These calculated values have been blurred a little, so none is exact.

Turning to the a-ZrO2–crystalline Ta3NbC4 interface, interfacial oxygen 4.5 nm⁻² (remark: a learned potential made the glass), the approximate r²SCAN unrelaxed W_sep amounts to 3.35 J m⁻².
Within approximate r²SCAN, the unrelaxed W_sep for crystalline Ti3AlN4 on amorphous Al2O3 with 4.5 O/nm² between them (remark: a learned potential made the glass) comes to about 3.92 J m⁻².
Question: For the a-ZrO2–crystalline HfTi interface, interfacial oxygen 2 nm⁻² (remark: a learned potential made the glass), what is the unrelaxed W_sep in approximate r²SCAN? Answer: 4.47 J m⁻².
Question: For WS2 monolayer supported on Zr (10-10), what is the unrelaxed work of adhesion in approximate r2SCAN+rVV10? Answer: 2.3 J m⁻².
